Estimates, from a fitted model

For each compound: ML-estimated C44 [GPa]; ML-estimated shear modulus [GPa]; ML-estimated formation enthalpy [eV/atom]; ML-estimated Debye temperature Θ_D [K]; ML-estimated thermal conductivity [W/(m K)]
GeNCl, 17, 24.0, -0.55, 299, 9
LiScWSe₄, 19, 24.2, -1.16, 225, 1.7
Pd0.95Co0.05, 79, 51, -0.01, 282, 60
La₂ZnO₄, 51, 55, -3.18, 381, 2.7
IrCoNi, 130, 107, -0.02, 384, 56
La₇B₁₂Rh₁₅, 62, 77, -0.72, 361, 14
Re₀.₉₄Os₀.₀₆B₂, 270, 269, -0.42, 713, 68
HgH, 9, 8.2, 0.18, 113, 10
SrHfMgF₈, 35, 35.2, -4.06, 360, 1.8
Re₃Sb₇, 71, 71, 0.02, 288, 5.6
Cs3I9In2, 5.2, 5.6, -1.16, 102, 0.34
C₀.₉₉B₀.₀₁, 490, 494, -0.02, 2090, 1300
MoNi₂, 110, 100, -0.08, 457, 41
Co₀.₉Ni₀.₁, 120, 82, -0.02, 447, 90
P₇Re₃, 150, 144, -0.47, 557, 18
Co₀.₇₄Mn₀.₁₈Mg₀.₀₆Ni₀.₀₂Al₂O₄, 140, 99, -2.96, 749, 7.2
Y₃Mg₂Hg₄, 41, 30.7, -0.52, 213, 17
LiPd₂Ta₃, 69, 65, -0.27, 270, 27
Fe₂(CO₃)₃, 30, 37.4, -1.55, 470, 6.5
Ta₆La₃P₃N₂O₂₄, 53, 64, -2.99, 409, 2.1
Zn2O, 22, 25.4, -0.97, 291, 8
Hf₀.₉₆Ta₀.₀₄C₀.₈₇, 180, 187, -1.09, 541, 33
cubic Hf₀.₉₉Sc₀.₀₁C₀.₉₆₇ (Fm-3m), 180, 192, -1.10, 568, 37
cubic V₀.₅₃Cr₀.₄₇ (Im-3m), 48, 67, -0.06, 461, 62